{"formula": "Mg2CuSi2O7", "sg": "P1", "case": "(10-2) surface, from the bulk band edges", "xc": "ML-r2SCAN meta-GGA", "EA [eV]": 4.72}
{"formula": "MgWO4(0 2 1) slab", "sg": "Cmcm, orthorhombic", "case": "from the bulk band edges", "xc": "ML-HSE06 hybrid DFT", "EA [eV]": 3.42}